# Approximate values from a learned model for materials that may not exist (not first-principles results)

- orthorhombic Ta7B2 in Cmmm: ML-DFT (r2SCAN) unscreened plasma frequency 4.10 eV